Estimated by a model fitted to DFT

tetragonal tantalum arsenide (001) deposited on tetragonal Zr3GeO8(101) by ML-estimated r2SCAN+rVV10 (remark: this method failed a lab check: work of separation) → work per unit area to separate the interface into two free surfaces 0.39 J m⁻²
P21/m HfS3(001) on Pnma GeS(001) by ML-estimated r2SCAN+rVV10 → work per unit area to separate the interface into two free surfaces 0.24 J m⁻²
I4/mcm Pt3Ge(101) on P63/mmc Ti3Al(0001) by ML-estimated r2SCAN+rVV10 → work per unit area to separate the interface into two free surfaces 5.02 J m⁻²
hexagonal niobium nitride (10-11) deposited on delafossite PtCoO2(01-12) by ML-estimated r2SCAN+rVV10 → work per unit area to separate the interface into two free surfaces 3.65 J m⁻²
rhombohedral Bi3Se4(0001) deposited on monoclinic zirconium trisulfide (001) by ML-estimated r2SCAN+rVV10 (remark: this method failed a lab check: work of separation) → work per unit area to separate the interface into two free surfaces 0.3 J m⁻²
hexagonal ruthenium(10-11) deposited on CsCl-type NdHg(111) by ML-estimated r2SCAN+rVV10 → work per unit area to separate the interface into two free surfaces 3.47 J m⁻²
cubic aluminum arsenide (111)A deposited on cubic gallium arsenide (111)B by ML-estimated r2SCAN+rVV10 → work per unit area to separate the interface into two free surfaces 2.44 J m⁻²
chalcopyrite CaGeN2(101) deposited on trigonal Hf2N2S(0001) by ML-estimated r2SCAN+rVV10 → work per unit area to separate the interface into two free surfaces 1.49 J m⁻²
bcc tantalum(100) deposited on rhombohedral titanium(III) oxide (01-12) by ML-estimated r2SCAN+rVV10 → work per unit area to separate the interface into two free surfaces 2.77 J m⁻²
Al-terminated titanium aluminum carbide 312 (0001)/platinum(111) interface by ML-estimated r2SCAN+rVV10 (remark: this method has passed no lab check, and failed one on pairs that react) → reversible work per unit area to separate the interface into two free surfaces 4.86 J m⁻²
WC-type molybdenum phosphide (10-10) deposited on cubic PdCu3(110) by ML-estimated r2SCAN+rVV10 → work per unit area to separate the interface into two free surfaces 2.96 J m⁻²
NaCl-type ThGe(100) deposited on hexagonal hafnium(10-10) by ML-estimated r2SCAN+rVV10 → work per unit area to separate the interface into two free surfaces 2.77 J m⁻²
tetragonal CuAu(001) deposited on fcc palladium(111) by ML-estimated r2SCAN+rVV10 → work per unit area to separate the interface into two free surfaces 3.92 J m⁻²
La(001) on YVO4(110) (zircon structure) by ML-estimated r2SCAN+rVV10 (remark: this method failed a lab check: a work of adhesion's change between two substrates) → reversible work per unit area to separate the interface into two free surfaces 1.49 J m⁻²
C40 niobium digermanide (10-11) deposited on hexagonal PtSb(10-10) by ML-estimated r2SCAN+rVV10 → work per unit area to separate the interface into two free surfaces 1.81 J m⁻²
tetragonal CoGa3(100) deposited on cubic copper(I) iodide (110) by ML-estimated r2SCAN+rVV10 (remark: this method failed a lab check: work of separation) → work per unit area to separate the interface into two free surfaces 0.89 J m⁻²
orthorhombic iridium monosilicide (011) deposited on orthorhombic copper germanide (100) by ML-estimated r2SCAN+rVV10 → work per unit area to separate the interface into two free surfaces 2.5 J m⁻²
P63/mmc AuSn(0001) on Fm-3m TbTe(100) by ML-estimated r2SCAN+rVV10 → work per unit area to separate the interface into two free surfaces 1.5 J m⁻²
Cmcm Sr2Ta2O7(010) on P4mm BaTiO3(100) by ML-estimated r2SCAN+rVV10 → work per unit area to separate the interface into two free surfaces 1.42 J m⁻²
hexagonal terbium(0001) deposited on hexagonal boron nitride (0001) by ML-estimated r2SCAN+rVV10 (remark: this method failed a lab check: work of separation) → work per unit area to separate the interface into two free surfaces 0.71 J m⁻²
orthorhombic antimony selenide (100) deposited on orthorhombic PbBi2S4(001) by ML-estimated r2SCAN+rVV10 → work per unit area to separate the interface into two free surfaces 0.47 J m⁻²
P42/mmc PtS(100) on I-42d ZnGeP2(101) by ML-estimated r2SCAN+rVV10 → work per unit area to separate the interface into two free surfaces 1.47 J m⁻²
rhombohedral iridium trifluoride (0001) deposited on rhombohedral MgB9N(0001) by ML-estimated r2SCAN+rVV10 → work per unit area to separate the interface into two free surfaces 3.78 J m⁻²
titanium disilicide (010) (Cmcm) deposited on fcc palladium(100) by ML-estimated r2SCAN+rVV10 → work per unit area to separate the interface into two free surfaces 4.48 J m⁻²
fcc silver(110) deposited on delafossite cuprous chromite (1-102) by ML-estimated r2SCAN+rVV10 (remark: this method failed a lab check: work of separation) → work per unit area to separate the interface into two free surfaces 1.17 J m⁻²
rhombohedral Ti5Al2C3(0001) deposited on α-MoGe2(001) by ML-estimated r2SCAN+rVV10 → work per unit area to separate the interface into two free surfaces 3.94 J m⁻²
hexagonal pentatitanium trisilicide (10-10) deposited on cubic PtSn2(110) by ML-estimated r2SCAN+rVV10 → work per unit area to separate the interface into two free surfaces 2.81 J m⁻²
orthorhombic trinickel boride (010) deposited on orthorhombic Sr2Sn(001) by ML-estimated r2SCAN+rVV10 (remark: this method failed a lab check: work of separation) → work per unit area to separate the interface into two free surfaces 2.34 J m⁻²
hexagonal nickel antimonide (10-10) deposited on α-CdP2(010) by ML-estimated r2SCAN+rVV10 (remark: this method failed a lab check: work of separation) → work per unit area to separate the interface into two free surfaces 0.81 J m⁻²
cubic HoTl(100) deposited on cubic beryllium selenide (110) by ML-estimated r2SCAN+rVV10 (remark: this method failed a lab check: work of separation) → work per unit area to separate the interface into two free surfaces 1.32 J m⁻²
Cmmm BiTi8O7(010) on Ibam SiSe2(010) by ML-estimated r2SCAN+rVV10 (remark: this method failed a lab check: work of separation) → work per unit area to separate the interface into two free surfaces 0.46 J m⁻²
P42/mnm MoO2(101) on I4/mcm Ta2B(101) by ML-estimated r2SCAN+rVV10 → work per unit area to separate the interface into two free surfaces 4.02 J m⁻²